Machine-learning estimates, not calculations

ML-estimated r²SCAN+rVV10 predicts that bcc W(111)/α-MoB(001) has an interface separation energy of 4.7 J/m2. ML-estimated r²SCAN+rVV10 predicts that rhombohedral RbPrSe2(10-11)/cubic CsF(100) has an interface separation energy of 0.2 J/m2. ML-estimated r²SCAN+rVV10 gives Pmn21 Cu2MgSiS4(010) on P63/mmc LaSeF(0001) an interface separation energy of 0.4 J/m2. ML-estimated r²SCAN+rVV10 predicts that Pnma YScO3(100) on I41/amd TiO2(112) has an interface separation energy of 1.8 J/m2. ML-estimated r²SCAN+rVV10 predicts that Cmce CoGe2(201) on P-421c Pd4S(100) has an interface separation energy of 3.2 J/m2. ML-estimated r²SCAN+rVV10 gives cubic Mo3Ga(110)/tetragonal V8N(100) an interface separation energy of 5.7 J/m2. ML-estimated r²SCAN+rVV10 gives P6/mmm ThIr5(0001) on P-31c Ti6O(0001) an interface separation energy of 7.2 J/m2. ML-estimated r²SCAN+rVV10 predicts that tetragonal TiGa3(112)/tetragonal ZrO2(100) (remark: this method failed a lab check: work of separation) has an interface separation energy of 1.3 J/m2. ML-estimated r²SCAN+rVV10 predicts that tetragonal NbPd3(112)/tetragonal MnAl(201) has an interface separation energy of 3.6 J/m2. ML-estimated r²SCAN+rVV10 predicts that hexagonal MoN(11-20)/L12 CuAu3(110) has an interface separation energy of 2.7 J/m2. ML-estimated r²SCAN+rVV10 predicts that orthorhombic Ti3B4(001)/cubic SiC2N4(110) (remark: this method failed a lab check: work of separation) has an interface separation energy of 1 J/m2. ML-estimated r²SCAN+rVV10 gives rhombohedral AlF3(11-20)/rhombohedral RbPrSe2(10-11) an interface separation energy of 0.5 J/m2. ML-estimated r²SCAN+rVV10 gives trigonal TiSe2(0001)/cubic GaAs(100) (remark: this method failed a lab check: work of separation) an interface separation energy of 0.4 J/m2. ML-estimated r²SCAN+rVV10 predicts that trigonal PtSe2(0001)/hexagonal ZnS(0001)B (remark: this method failed a lab check: work of separation) has an interface separation energy of 0.3 J/m2. ML-estimated r²SCAN+rVV10 predicts that orthorhombic V3B4(001)/bcc Na(110) has an interface separation energy of 1.1 J/m2. ML-estimated r²SCAN+rVV10 predicts that the Pd(111)/Y-terminated aluminium diboride-type YB2(0001) interface (remark: this method has passed no lab check, and failed one on pairs that react) has a work of interfacial separation per unit area of 4.4 J/m2. ML-estimated r²SCAN+rVV10 predicts that I-42d CdSiAs2(110) on P-3m1 CaMg2N2(10-11) has an interface separation energy of 0.8 J/m2. ML-estimated r²SCAN+rVV10 predicts that I41/amd Sn(101) on P63mc ZnO(0001)B (remark: this method failed a lab check: work of separation) has an interface separation energy of 1.6 J/m2. ML-estimated r²SCAN+rVV10 gives I4/mcm Zr2Ni(110) on P63/mmc Dy(0001) an interface separation energy of 2.9 J/m2. ML-estimated r²SCAN+rVV10 predicts that anti-ThCr2Si2-type La2BiO2(101)/hexagonal MgTe(11-20) (remark: this method failed a lab check: work of separation) has an interface separation energy of 0.7 J/m2. ML-estimated r²SCAN+rVV10 gives cubic MgAu(111)/tetragonal Y2BiO2(101) an interface separation energy of 1.3 J/m2. ML-estimated r²SCAN+rVV10 predicts that the CuAu(101)/MnP-type NiGe(011) interface (remark: this method has passed no lab check, and failed one on pairs that react) has a work of interfacial separation per unit area of 2.1 J/m2. ML-estimated r²SCAN+rVV10 predicts that monoclinic NbSb2(20-1)/cubic ScB12(110) has an interface separation energy of 2 J/m2. ML-estimated r²SCAN+rVV10 predicts that cubic TiN(100)/monoclinic ZnWO4(111) (remark: this method failed a lab check: work of separation) has an interface separation energy of 1 J/m2.